Estimates, from a fitted model

For each compound: ML-estimated volume per atom [Å³]; ML-estimated melting point [K]; ML-estimated highest optical mode frequency [cm⁻¹]; ML-estimated Debye temperature Θ_D [K]; ML-estimated rigidity modulus [gigapascals]
Cu$_2$CdSiTeO$_3$, 15.21 1263 838 276 29
CaSr$_2$Ni$_9$ (R$\bar{3}$m), 15.44 1355 284 326 46
MoNa$_2$S$_4$, 24.0 865 484 221 9
Sc3P2, 19.12 2209 371 456 53
Rb$_5$SnP$_3$, 35.0 931 306 164 9
Zn5P4H22O26, 9.08 687 3581 402 20
ordered Rb$_{0.5}$Li$_{0.5}$C (P4$_2$/mmc), 22.0 865 2149 225 10
Na$_2$BaFeI$_6$O$_{12}$ (Fmmm), 17.71 879 738 221 20
CaDy2ZrO6, 13.38 2655 710 468 80
Ce3Zn2As6, 22.8 1613 234 269 40
HgH$_8$C$_4$Cl$_3$O, 13.04 319 3054 178 4.4
Rb2P2BaO7, 16.77 1325 1107 292 19
H$_7$C$_6$Cl$_2$NO, 11.23 388 3426 245 4.8
InS$_{0.75}$Se$_{0.25}$, 24.3 1099 300 198 20
Ba1.45In1.045Ga0.055Ti0.45O4, 15.05 1822 719 376 57
MnNi$_{0.3}$Pt$_{2.7}$, 14.57 1809 231 285 90
Sr$_2$Ga$_{10}$O$_{17}$ (P$\bar{1}$), 13.74 1928 835 398 39
SrRuAsO, 18.10 1633 547 293 45
BaGd$_2$Sn$_3$O$_{10}$, 13.49 2097 736 461 80
Pd0.9Ir0.1Ge, 15.74 1163 252 295 52
K2Sr3Mn2As6O21, 14.57 1301 930 351 29
CaTaH$_5$O$_6$, 9.25 962 3027 408 32
SiAg$_{0.15}$Mo$_{2.85}$, 14.68 2242 394 472 120
Sr$_6$Ga$_6$CoHS$_{16}$, 22.9 1263 716 274 22
YAgGe, 20.4 1752 213 336 56
SnH4C4O10, 11.15 578 3004 305 13
NaSiP$_2$NO$_6$, 11.43 1169 1332 596 51
C$_{24}$H$_{12}$F$_4$N$_4$O$_2$S$_8$, 12.38 554 3416 255 6.2
LiMnScF$_6$, 12.14 1109 566 442 33
PtCs$_3$Cl$_5$, 34.8 823 306 122 5.9
K3Mn3TcCl13, 26.8 749 327 190 8
KAuSe$_3$, 28.1 772 246 142 9